- amorphous H59Si17Nb16N8 at 2.406 g/cm³: ML-r²SCAN+rVV10 (remark: a learned potential made the glass) energy of formation -0.08 eV atom⁻¹